a TiAl$_2$ contact on Si(001), with Pd segregation was studied in ML-r²SCAN with HSE06 band edges (remark: this method failed a lab check), where its n-type Schottky barrier height equals 0.44 eV. amorphous Ta72Si13Al15 was studied in ML-r2SCAN (remark: a learned potential made the glass), where its formation energy per atom equals -0.12 eV/atom. Within ML-r²SCAN+rVV10, Al(111) on ZrO2(210) (polar orthorhombic hafnia structure) (remark: this method failed a lab check) is found to have an interfacial cleavage energy of 1.19 J/m². Within ML-r2SCAN, Al$_6$Mg$_4$O$_{12}$S [I$\bar{4}$3m, #217] is found to have a valence-band hole effective mass of 17.0 m_e. B$_2$CuAu$_4$Ga$_3$ [P$\bar{4}$m2, #115] was studied in ML-r2SCAN, where its predicted energy gap equals 0.00 eV. Within ML-r2SCAN, a single ruthenium impurity atom in fcc Cu is found to have an E$_{sol}$ relative to the pure solute element of 1.06 eV. Within ML-r²SCAN+rVV10 with HSE06 band edges, I4/mmm WSi2(001) on P-3m1 MgO2H2(0001) (remark: this method failed a lab check) is found to have an n-type Schottky barrier height of 4.85 eV. Within ML-r2SCAN, B solute in Mo at 700 K is found to have a grain boundary segregation free energy of -2.93 eV. Within ML-r2SCAN, Y4Si3Pd [P4/mmm] is found to have an unscreened plasma frequency of 2.91 eV. Within ML-r2SCAN, AlKRb$_2$F$_6$ [Fm$\bar{3}$m, #225] is found to have a heat of formation of -3.46 eV/atom. amorphous Sn$_{0.78}$Zr$_{0.22}$O$_2$ was studied in ML-r²SCAN with HSE06's shift (remark: a learned potential made the glass; this method failed a lab check), where its predicted band gap energy by the Tauc method equals 2.94 eV. Within ML-r²SCAN+rVV10, a LaSe(100) (Fm$\bar{3}$m)/OsP$_2$(101) (Pnnm) junction (remark: this method failed a lab check) is found to have a work of separation (WoS) of 2.20 J/m². Within ML-HSE06, Ni$_7$CoZn$_2$SrB$_3$O$_{22}$ [P1, #1] is found to have a predicted energy gap of 1.72 eV. a CdLiP(100) slab [F$\bar{4}$3m, #216] (from the bulk band edges) was studied in ML-HSE06, where its E$_{vac}$ − E$_{VBM}$ equals 3.92 eV. Within ML-HSE06, Cu$_{16}$Fe$_7$GeSn$_8$Se$_{32}$ [I$\bar{4}$2m, #121] is found to have a predicted energy gap of 0.79 eV. Within ML-r²SCAN+rVV10, Ni(001) on BaF2(111) (fluorite structure) (remark: this method failed a lab check) is found to have an interfacial cleavage energy of 0.68 J/m². BaN$_2$H$_{14}$B$_2$ [P1, #1] was studied in ML-HSE06, where its ion-clamped dielectric constant equals 2.41. Within ML-r²SCAN+rVV10, a Lu$_2$O$_3$(100) (Ia$\bar{3}$)/HfO$_2$(101) (P4$_2$/nmc) junction (remark: this method failed a lab check) is found to have a work of separation (WoS) of 1.89 J/m². a Ru$_3$Ba$_4$O$_{10}$(001) slab [I4/mmm, #139] was studied in ML-r2SCAN, where its electron work function equals 1.70 eV. Within ML-HSE06 on a learned potential's paths, Tl migration by the vacancy mechanism in TlHg5Cl11 [C2/m] (charge: 1, path: the easiest) is found to have an E$_m$ of 1.52 eV. MgTeO4 [P21/c] was studied in ML-r2SCAN, where its heat of formation equals -1.78 eV/atom. Within ML-r2SCAN, Co$_4$Fe$_6$Lu$_3$Y$_2$P$_{10}$ [P$\bar{1}$, #2] is found to have a K$_0$ of 139 GPa. Within ML-r²SCAN+rVV10, a BeSSeBr(001) slab [P2$_1$/c, #14] is found to have an E$_{vac}$ − E$_{VBM}$ of 6.27 eV. Within ML-r²SCAN+rVV10, a film of Al(111) on B-type pentoxide-type Nb$_2$O$_5$(110) (remark: this method failed a lab check) is found to have an interfacial cleavage energy of 1.14 J/m².